Machine-learning estimates, not calculations

Formula, Symmetry, System, Theory, Migration barrier [eV]
TiO2, "P4_2/mnm, tetragonal", "Te hopping between interstitial positions, rutile, charge state 0", ML-predicted HSE06, 1.13
SiGe, F-43m, "Pd migration by the interstitial mechanism, ordered zinc-blende, charge +1", ML-estimated r²SCAN, 0.32
ZrO2, "P4_2/nmc, tetragonal", "vacancy-assisted diffusion of substitutional Fe on Zr sites, tetragonal, charge state -3", estimated HSE06, 3.03
SrTiO3, "I4/mcm, tetragonal", "Ni hopping between interstitial positions, tetragonal, charge state +1", ML-r²SCAN, 1.66
Si, "Fd-3m, cubic", "Se hopping between interstitial positions, diamond-cubic, charge state 0", ML-r²SCAN, 1.42
ZrN, "Fm-3m, cubic", "vacancy-assisted diffusion of substitutional Re on Zr sites, rock-salt", estimated r²SCAN, 4.06
ZnO, "P6_3mc, hexagonal", "vacancy-assisted diffusion of substitutional Re on Zn sites, wurtzite, charge state -2", ML-r²SCAN, 1.52
LaAlO3, "R-3c, rhombohedral", "As hopping between interstitial positions, rhombohedral, charge state -1", ML-estimated HSE06, 0.99